Rough figures, taken from calculations and perturbed at random

Task: estimate the approximate r2SCAN meta-GGA result for diffusion of C-site S via C vacancies in diamond-cubic C (net charge 0) (remark: The program warned of excitonic_instability at the lowest form or on the highest hop, so an electronic state may not be the lowest).
Answer: 3D migration barrier 8.09 eV

Task: estimate the approximate HSE06 hybrid DFT result for the Te–vacancy complex (TeP–VP) in zinc-blende GaP (remark: Te_P–v_P can rearrange into a lower defect; v_P can rearrange into a lower defect).
Answer: binding energy (E_F = E_v + E_g/2, > 0 is attractive) 0.58 eV

Task: estimate the approximate HSE06 hybrid DFT result for the Mg–Ti complex (MgHf–TiHf) in ferroelectric orthorhombic HfO2.
Answer: binding energy ((Mg_Hf-Ti_Hf)^{3-} from Mg_Hf^{2-} + Ti_Hf^{1-}, > 0 is attractive) -0.39 eV

Q: What does approximate HSE06 hybrid DFT give for the N–H complex (N_O–H_i) in hexagonal La2O3 [P-3m1] (remark: N_O–H_i(+5) may not be converged; the host may rearrange around N_O–H_i(+2))?
A: The (5+/2+) charge transition level above the VBM is 1.4 eV.

Task: estimate the approximate HSE06 hybrid DFT result for the Ge–Cl complex (Ge_Si–Cl_i) in Si-I (remark: at or just beyond a band edge in HSE06).
Answer: (0/1-) charge transition level above the VBM 0.99 eV

Task: estimate the approximate HSE06 hybrid DFT result for the In–O complex (InGa–OAs) in zinc-blende GaAs.
Answer: binding energy (neutral pair from neutral constituents, > 0 is attractive) 0.3 eV

Task: estimate the approximate HSE06 hybrid DFT result for the C–C complex (C_Si–C_i) in 4H-SiC.
Answer: binding energy ((C_Si-C_i)^{0} from C_Si^{0} + C_i^{0}, > 0 is attractive) 3.86 eV

Task: estimate the approximate HSE06 hybrid DFT result for the H–H complex (H_i–H_i) in antiferrodistortive TiSrO3 (remark: sensitive to the host's soft mode; the perfect host can distort, which the reference lacks).
Answer: binding energy ((H_i-H_i)^{2+} from H_i^{1+} + H_i^{1+}, > 0 is attractive) -0.37 eV

Task: estimate the approximate HSE06 hybrid DFT result for the Mg–Si complex (MgSi–SiN) in beta-Si3N4.
Answer: (0/1-) charge transition level above the VBM 3.77 eV

Task: estimate the approximate HSE06 hybrid DFT result for the N–Sc complex (NO–ScHf) in ZrHfO4 [Pc] (long-range-ordered alloy).
Answer: binding energy ((N_O-Sc_Hf)^{3+} from N_O^{4+} + Sc_Hf^{1-}, > 0 is attractive) 1.03 eV

Q: What does approximate HSE06 hybrid DFT give for Cl on O's site next to Hf on Al's site in alpha-Al2O3 [R-3c] (remark: Cl_O–Hf_Al(0) has rearranged away from the named sites; the host may rearrange around Cl_O–Hf_Al(0))?
A: The (1+/0) charge transition level above the VBM is 6.29 eV.

Task: estimate the approximate HSE06 hybrid DFT result for Y on Al's site next to Y on Al's site in wurtzite AlN [P63mc].
Answer: (1+/0) charge transition level above the VBM 0.25 eV